Estimated by a model fitted to DFT

Task: estimate the ML-estimated r²SCAN+rVV10 result for cubic YbHg(110) grown on tetragonal GeO<sub>2</sub>(110) (remark: this method failed a lab check: work of separation).
Answer: W<sub>sep</sub> 2.5 J/m²

Q: What does ML-estimated r²SCAN+rVV10 give for cubic LaMg(110) grown on rhombohedral LaCuO<sub>2</sub>(11-20) (remark: this method failed a lab check: work of separation)?
A: The W<sub>sep</sub> is 1.4 J/m².

Task: estimate the ML-estimated r²SCAN+rVV10 result for the orthorhombic perovskite-type YAlO<sub>3</sub>(001)/Zn(0001) interface (remark: this method failed a lab check: a work of adhesion's change between two substrates).
Answer: W<sub>sep</sub> 0.7 J/m²

Q: What does ML-estimated r²SCAN+rVV10 give for the rock salt-type MgO(001)/Sr(111) interface (remark: this method failed a lab check: a work of adhesion's change between two substrates)?
A: The W<sub>sep</sub> is 0.3 J/m².

Task: estimate the ML-estimated r²SCAN+rVV10 result for hexagonal ScB<sub>2</sub>(0001) grown on delafossite PtCoO<sub>2</sub>(01-12).
Answer: W<sub>sep</sub> 4.4 J/m²

Q: What does ML-estimated r²SCAN+rVV10 give for orthorhombic Cr<sub>3</sub>C<sub>2</sub>(001) grown on cubic TiN(100)?
A: The W<sub>sep</sub> is 2.6 J/m².

Q: What does ML-estimated r²SCAN+rVV10 give for tetragonal K2PtCl4 (201)/t-HfO2 (100)?
A: The W<sub>sep</sub> is 0.6 J/m².

Q: What does ML-estimated r²SCAN+rVV10 give for cubic PtP<sub>2</sub>(100) grown on tetragonal Ba<sub>3</sub>In<sub>2</sub>O<sub>6</sub>(001)?
A: The W<sub>sep</sub> is 1.6 J/m².

Task: estimate the ML-estimated r²SCAN+rVV10 result for R-3m Ti8C5(0001) on Im-3m Mo(100).
Answer: W<sub>sep</sub> 5.2 J/m²

Task: estimate the ML-estimated r²SCAN+rVV10 result for β-W(110) grown on α-V<sub>2</sub>C(110).
Answer: W<sub>sep</sub> 6.4 J/m²

Task: estimate the ML-estimated r²SCAN+rVV10 result for Pm-3m BaZrO3(110) on P4mm PbTiO3(100).
Answer: W<sub>sep</sub> 2 J/m²

Q: What does ML-estimated r²SCAN+rVV10 give for P63/mmc Be(10-10) on P2/c YTaO4(001) (remark: this method failed a lab check: work of separation)?
A: The W<sub>sep</sub> is 1.6 J/m².

Q: What does ML-estimated r²SCAN+rVV10 give for pyrite-type RuTe<sub>2</sub>(100) grown on cubic CaSe(100)?
A: The W<sub>sep</sub> is 0.3 J/m².

Q: What does ML-estimated r²SCAN+rVV10 give for orthorhombic W<sub>2</sub>C(111) grown on tetragonal Ca<sub>2</sub>ZnN<sub>2</sub>(110) (remark: this method failed a lab check: work of separation)?
A: The W<sub>sep</sub> is 2.8 J/m².

Q: What does ML-estimated r²SCAN+rVV10 give for fcc Cu(111) grown on trigonal CaMg<sub>2</sub>Sb<sub>2</sub>(0001) (remark: this method failed a lab check: work of separation)?
A: The W<sub>sep</sub> is 1.4 J/m².

Task: estimate the ML-estimated r²SCAN+rVV10 result for Fddd TiGe2(010) on C2/m Ga4GeO8(20-1) (remark: this method failed a lab check: work of separation).
Answer: W<sub>sep</sub> 0.7 J/m²

Task: estimate the ML-estimated r²SCAN+rVV10 result for CsCl-type NdCd(110) grown on cubic Ba<sub>3</sub>SnO(110).
Answer: W<sub>sep</sub> 1.1 J/m²

Q: What does ML-estimated r²SCAN+rVV10 give for P63/mmc V2AlC(0001) on Pnna BiTaO4(010) (remark: this method failed a lab check: work of separation)?
A: The W<sub>sep</sub> is 2 J/m².

Task: estimate the ML-estimated r²SCAN+rVV10 result for P63/mmc MgMoN2(0001) on I4/mcm Ba3SiO5(110).
Answer: W<sub>sep</sub> 2 J/m²

Task: estimate the ML-estimated r²SCAN+rVV10 result for the fluorite-type PbF<sub>2</sub>(111)/Ta(110) interface (remark: this method failed a lab check: a work of adhesion's change between two substrates).
Answer: W<sub>sep</sub> 1.8 J/m²

Task: estimate the ML-estimated r²SCAN+rVV10 result for fcc Pd(111) grown on cubic RbBr(100) (remark: this method failed a lab check: work of separation).
Answer: W<sub>sep</sub> 0.6 J/m²

Task: estimate the ML-estimated r²SCAN+rVV10 result for cementite-type Cr<sub>3</sub>C(010) grown on rhombohedral Bi<sub>3</sub>Se<sub>4</sub>(0001).
Answer: W<sub>sep</sub> 3.2 J/m²

Q: What does ML-estimated r²SCAN+rVV10 give for P4/mmm TiAlN2(001) [rock salt (100)] on Ia-3 Dy2O3(110) (remark: this method failed a lab check: work of separation)?
A: The W<sub>sep</sub> is 2 J/m².

Task: estimate the ML-estimated r²SCAN+rVV10 result for tetragonal MoSi<sub>2</sub>(001) grown on bcc Ta(110).
Answer: W<sub>sep</sub> 4.7 J/m²